| Compound | Symmetry | Functional | CBM effective mass [m0] |
|---|---|---|---|
| C10H12Br6N4O | Fdd2 | ML-r²SCAN+rVV10 | 6 |
| Na4U3NbBi3N11 | Cmc21, no. 36 | ML-r²SCAN | 4 |
| In2GaAlSiTe4 | P-3m1, no. 164 | ML-r²SCAN+rVV10 | 0.3 |
| NiAl16Hf7O40 | P1, no. 1 | ML-r²SCAN | 13 |